Provenance: each value below was estimated by a machine-learned model emulating the named method, and none was calculated or measured. Some random noise has been added.

Using estimated HSE06 hybrid DFT, we find that the complex binding energy for neutral pair from neutral constituents (isolated defects minus complex) for the Cl(N)-Ti(i) complex in wurtzite AlN (P63mc) is -0.76 eV.
For a complex of a phosphorus-for-oxygen substitution and a manganese interstitial defect in monoclinic HfO₂, estimated HSE06 hybrid DFT gives the binding energy (positive if they attract) (between neutral defects) as 3.6 eV.
Going by estimated HSE06 hybrid DFT, the binding energy (positive if they attract) (between neutral defects) for a nearest-neighbor Cr_i–Mo_i pair in cubic diamond (carbon) should be 4.16 eV.
For a pair made of the O vacancy and Ge incorporated on the La sublattice in hexagonal lanthanum sesquioxide, the estimated HSE06 hybrid DFT binding energy (positive if they attract) (between neutral defects) is 1.5 eV.
System: the complex formed by hafnium at an interstitial site and oxygen at an interstitial site (Hf(i)–O(i)) in zinc-blende GaP; functional: estimated HSE06 hybrid DFT; binding energy (positive if they attract) (between neutral defects): 1.6 eV.
Checked the estimated HSE06 hybrid DFT binding energy (positive if they attract) (between neutral defects) for a complex of hydrogen in an interstitial position and vanadium in an interstitial position in cadmium telluride and got 2.2 eV.
The predicted binding energy (positive if they attract) (between neutral defects) for Na on Ca's site next to interstitial W in CaF2 (Fm-3m), using estimated HSE06 hybrid DFT, is 7.9 eV.
The estimated HSE06 hybrid DFT data give the E_b (neutral pair from neutral constituents, isolated defects minus complex) for the Mn-C pair (Mnᵢ–C_O) in B4 OZn as about 4.41 eV.
